monolayer HfSe2 on TiC(100) / ML-r2SCAN+rVV10 / unrelaxed separation energy per unit area 0.48 J m-2
film of a-Lu0.6Ti0.4O1.29N0.14 on 4H-SiC / ML-r2SCAN with hybrid band edges (remark: a learned potential made the glass; this method failed a lab check) / electron barrier height -0.20 eV
a-(MgO)0.859(Sc2O3)0.054(La2O3)0.033(SiO2)0.054 / ML-r²SCAN (remark: a learned potential made the glass) / form. energy -2.94 eV/atom
cubic BaSnO3(100) covered by monoclinic Sc2Si2O7(110) / ML-r2SCAN+rVV10 with HSE06 band edges / valence band offset Ev(Sc2Si2O7) − Ev(BaSnO3) -0.68 eV
monoclinic TbBi3Sb4F32 [P21/c], (010) slab / ML-r2SCAN+rVV10 / specific surface energy 0.25 J m-2
AgNb0.75Ta0.25O3/Sr0.5Ba0.5HfO3 interface, pseudomorphic on PbSnO3(001) / an ML model of a dielectric-dependent hybrid with spin–orbit coupling (remark: this method failed a lab check) / conduction band offset Ec(Ba0.5Sr0.5HfO3) − Ec(AgTa0.25Nb0.75O3) 2.52 eV
monoclinic SrPb5Br12 [C2/m] / ML-r2SCAN+rVV10 / hole effective mass 2.13 m0
triclinic C8H16N6O6S2 [P-1] / ML-r2SCAN+rVV10 / hole effective mass 9.1 m0
amorphous Zr42Al41Ni17 oxide / ML-r2SCAN with HSE06's shift (remark: a learned potential made the glass; this method failed a lab check) / estimated optical band gap (Tauc) 4.92 eV
monoclinic Mn2Zn6Ge [C2/m], Ge_Mn + Mn_Ge antisite pair, charge: 0 / ML-r²SCAN / swap energy ΔE_swap for two nearby atoms 0.88 eV
tetragonal MgVGe [I4/mmm], (105) slab / ML-r²SCAN / work function φ 3.91 eV
hexagonal La3Ag2In9 [P63/mmc] / ML-r²SCAN / ωp 2.87 eV
Rb2Hf(ClO3)6 [Cm] / ML-r²SCAN / hole effective mass 16.0 m0
tetragonal strontium titanium trioxide [P4mm], (211) slab / ML-r²SCAN / specific surface energy 1.26 J m-2
triclinic iron orthovanadate [P-1] / ML-r2SCAN+U (remark: without LO-TO splitting) / highest Γ-point phonon frequency 945 cm-1
trigonal IrZn2Bi [P-3m1] / ML-r2SCAN+rVV10 / estimated energy gap 0.00 eV